| Formula | Functional | Unrelaxed work of separation [J/m²] |
|---|---|---|
| monolayer α-In2Se3 (tetrahedral In down) on Ni(111) | ML-r2SCAN+rVV10 | 1.28 |
| monolayer HfS2 supported on ZrSiSe | ML-r2SCAN+rVV10 | 0.25 |
| monolayer arsenene supported on Ru(0001) | ML-r2SCAN+rVV10 | 2.04 |
| monolayer arsenene supported on HfTe2 | ML-r2SCAN+rVV10 | 0.22 |
| monolayer WSe2 on Pt3Sn(111) | ML-r2SCAN+rVV10 | 0.79 |
| monolayer SnSe2 supported on Ga(010) | ML-r2SCAN+rVV10 | 4.60 |
| monolayer phosphorene supported on Cu3Au(111) | ML-r2SCAN+rVV10 | 1.22 |
| monolayer HfSe2 supported on TaN(100) | ML-r2SCAN+rVV10 | 1.52 |
| monolayer BiOCl supported on Ca2N | ML-r2SCAN+rVV10 | 2.09 |
| monolayer PdS2 supported on W(111) | ML-r2SCAN+rVV10 | 5.79 |
| monolayer WSSe (Se side down) supported on RhTe2 | ML-r2SCAN+rVV10 | 0.31 |
| monolayer Sb2Te3 supported on Ti(0001) | ML-r2SCAN+rVV10 | 4.03 |
| monolayer GaS supported on Y(0001) | ML-r2SCAN+rVV10 | 5.50 |
| monolayer ZrS3 on TaC(100) | ML-r2SCAN+rVV10 | 0.85 |
| monolayer SnSe on VTe2 | ML-r2SCAN+rVV10 | 0.37 |
| monolayer ZrNCl supported on Sn(100) | ML-r2SCAN+rVV10 | 0.29 |
| monolayer ZrS2 supported on Cd(0001) | ML-r2SCAN+rVV10 | 0.59 |
| monolayer GeS supported on Sb(0001) | ML-r2SCAN+rVV10 | 0.32 |
| monolayer WSSe (Se side down) supported on Ru(0001) | ML-r2SCAN+rVV10 | 1.27 |
| monolayer HfS2 supported on VN(100) | ML-r2SCAN+rVV10 | 0.75 |
| monolayer PtSe2 supported on Ru(10-10) | ML-r2SCAN+rVV10 | 2.58 |
| monolayer SnSe on Au(111) | ML-r2SCAN+rVV10 | 0.89 |
| monolayer PtSe2 supported on PdTe2 | ML-r2SCAN+rVV10 | 0.31 |
| monolayer ZrNCl supported on AuAl2(111) | ML-r2SCAN+rVV10 | 0.36 |